Surrogate-model predictions

Compound; Space group; System; Theory; Result
diamond cubic Si; -; extra F atom between lattice sites next to the Mn_i defect; ML-predicted HSE06; binding energy (positive if they attract) (F_i(+1) + Mn_i(+1) → F_i–Mn_i(+2)) 0.39 eV
β-Si3N4; P63/m; Lu on Si's site next to Sc on Si's site; ML-estimated HSE06; binding energy (positive if they attract) (Lu_Si(0) + Sc_Si(-1) → Lu_Si–Sc_Si(-1)) 0.16 eV